Crystal, Space group, Case, Theory, Remark, Result
BiPO4, P4/nnc, -, ML-DFT-r2SCAN, -, electron effective mass m* 0.74 m_e
AgMg(110) on BaF2(111) (fluorite structure), -, -, ML-r²SCAN+rVV10, this method failed a lab check, W_sep 0.56 J m-2
amorphous (Al2O3)0.622(Y2O3)0.153(SiO2)0.198(P2O5)0.027, -, -, ML-r²SCAN+rVV10, a learned potential made the glass, density 3.43 g/cc
amorphous Ge7Te58Se35, -, -, ML-r²SCAN+rVV10, a learned potential made the glass, formation energy 0.05 eV/atom
Ti3Ni4Bi2Sn2, I-42m, -, ML-DFT-HSE06, -, predicted band gap 0.55 eV
AgSc2O2(PO4), P-1, -, ML-DFT-HSE06, -, predicted band gap 4.29 eV
"β-Al0.5In0.25Ga1.25O3–β-Al0.5In0.5GaO3 heterointerface, coherently strained to (001)-oriented β-In0.25Ga1.75O3", -, -, an ML model of a dielectric-dependent hybrid with spin–orbit coupling, this method failed a lab check, barrier height for electrons going from the first layer to the second layer -0.17 eV
InGaAs2(001)–YSn3 interface, -, -, ML-r²SCAN with HSE06 band edges, this method failed a lab check, n-type Schottky barrier height -0.38 eV
amorphous Pd66B20Zr14 oxide, -, -, ML-r²SCAN+rVV10, a learned potential made the glass, modulus of elasticity in tension 75 GPa
Rb2TiHF7, P21/m, "H on the F site (H_{F}), in the growth that favours it most", ML-r²SCAN with HSE06 band edges, further charges may be stable, defect formation energy at mid-gap 0.40 eV
SrMgGa4, P-6m2, -, ML-DFT-r2SCAN, -, formation enthalpy -0.35 eV/atom
I4122 CdAs2(100) on R-3m KSmS2(10-14), -, -, ML-r²SCAN+rVV10 with HSE06 band edges, 4f levels left out, barrier height for holes going from the film to the substrate 1.53 eV
Bi2Si2O7, C2/m, F atom occupying an O lattice site (F_{O}), ML-DFT-HSE06, further charges may be stable, trap level E_t − E_v (−/0) 2.94 eV
BeTe(001)–Zr interface, -, -, ML-DFT-r2SCAN, -, interface energy E_int -0.24 J m-2
MgPt on amorphous SiO2, -, -, ML-DFT-r2SCAN, a learned potential made the glass; this method failed a lab check, effective work function (EWF) 3.52 eV
Zn, I4/mmm, dilute Ag impurity, ML-DFT-r2SCAN, -, E_sol relative to the pure solute element 0.28 eV
LaScO3/AgSbO3 on Ba0.5Pb0.5TiO3(001), -, -, an ML model of a dielectric-dependent hybrid with spin–orbit coupling, this method failed a lab check, barrier height for electrons going from the first layer to the second layer -4.04 eV
SrMoO4, I41/a, (0 0 1) surface plane, ML-DFT-r2SCAN, -, r²SCAN ΔE_ads(O) 3.22 eV
Y2ScRhGa3Ge2, Amm2, -, ML-DFT-r2SCAN, -, shear modulus 65 GPa
SrYAgTe2Se, Cmcm, -, ML-r²SCAN and r²SCAN+rVV10, -, optical dielectric constant 7.81
MgGa6Sn, Amm2, (1 0 0) surface plane, an ML model of the study of adsorption in HSE06 (starting from r²SCAN's structures), -, hybrid-DFT (HSE06) adsorption energy for *H 0.26 eV
RbLi2GaO3, Pnma, -, ML-DFT-r2SCAN, -, low-frequency dielectric constant 10.1
Li2CdSiS4, Pmn21, Co atom occupying a Cd lattice site (Co_{Cd}), ML-DFT-HSE06, further charges may be stable, trap level E_t − E_v (−/0) 3.05 eV
ordered Fr2NiTe2.5S0.5, Pm, -, ML-DFT-HSE06, -, predicted band gap 1.30 eV